Values estimated by a neural network for materials that may not exist (not first-principles results):

We ran ML-r2SCAN on FeMgPtRh5 (space group I4/mmm, No. 139) and found that its solar absorptivity of the opaque material is 26.1 %. When GaNi5Ru6 (space group Immm, No. 71) is calculated with ML-r2SCAN, the solar absorptivity of the opaque material is 25.9 %. When ScTa3Ti2 (space group P-62m) is calculated with ML-r2SCAN, the solar absorptivity of the opaque material is 38.7 %. When V2Co3CuNi8 (space group Fm-3m) is calculated with ML-r2SCAN, the solar absorptivity of the opaque material is 30.6 %.